Estimated by a model fitted to DFT

[ML-predicted r2SCAN+rVV10] GdVO4(110) [I41/amd]/K3Bi(0001) [P63/mmc] interface: work of separation per unit area = 0.8 J/m²
[ML-predicted r2SCAN+rVV10] Ir(110) [Fm-3m]/Pa(110) [I4/mmm] interface: work of separation per unit area = 6.6 J/m²
[ML-predicted r2SCAN+rVV10] P63/mmc NbSe2(0001) on P-3c1 Mg4Nb2O9(0001) (remark: this method failed a lab check: work of separation): work of separation per unit area = 0.6 J/m²
[ML-predicted r2SCAN+rVV10] SnS2(0001) [P-3m1]/RbTbSe2(0001) [R-3m] interface: work of separation per unit area = 0.3 J/m²
[ML-predicted r2SCAN+rVV10] Pt3Te4(0001) [R-3m]/V3Si(100) [Pm-3n] interface: work of separation per unit area = 2.2 J/m²
[ML-predicted r2SCAN+rVV10] AuSn4(110) [Ccce]/HoNiSb(110) [F-43m] interface (remark: this method failed a lab check: work of separation): work of separation per unit area = 1.5 J/m²
[ML-predicted r2SCAN+rVV10] Im-3m Mo(110) on C2/m Ni3Sn4(001): work of separation per unit area = 3.6 J/m²
[ML-predicted r2SCAN+rVV10] MoSi2(001) [I4/mmm]/Ti4O5(001) [I4/m] interface: work of separation per unit area = 2.3 J/m²
[ML-predicted r2SCAN+rVV10] Si(111) [Fd-3m]/BAs(111)A [F-43m] interface: work of separation per unit area = 2.5 J/m²
[ML-predicted r2SCAN+rVV10] Li2CeP2(0001) [P-3m1]/ScNbO4(010) [P2/c] interface: work of separation per unit area = 0.7 J/m²
[ML-predicted r2SCAN+rVV10] Th(111) [Fm-3m]/Al2O3(0001) [R-3c] interface (remark: this method failed a lab check: work of separation): work of separation per unit area = 1.8 J/m²
[ML-predicted r2SCAN+rVV10] Pm-3m BaZrO3(100) on Pm-3m CsBr(110): work of separation per unit area = 0.6 J/m²